Rough figures, taken from calculations and perturbed at random.

For Na as an interstitial at the interface of Si0.5Ge0.5 on Si(110) (1.19×10¹⁴ per cm²) (remark: the alloy is an ordered stand-in), the energy relative to the main interface site (as an interstitial, in the interior of Si0.5Ge0.5) expected from approximate r2SCAN meta-GGA is -0.05 eV.
We consider C in place of Ge or Si at the interface of Si0.5Ge0.5 on Si(001) (1.69×10¹⁴ per cm²) (remark: the alloy is an ordered stand-in), for which the approximate r2SCAN meta-GGA energy relative to the main interface site (in place of Si, in the third atomic layer of Si) is 0.0 eV.
What does approximate r2SCAN meta-GGA give for the energy relative to the main interface site (in place of Si, in the second atomic layer of Si) of P incorporated on Ge or Si sites at the boundary between the Ge layer and the underlying Si(110) (impurity sheet density 1.59×10¹⁴ cm⁻²)? about 0.01 eV.
Question: For S in place of Ge or Si at the interface of Ge on Si(001) (1.69×10¹⁴ per cm²), what is the energy relative to the main interface site (in place of Si, in the interior of Si) in approximate r2SCAN meta-GGA? Answer: -0.01 eV.
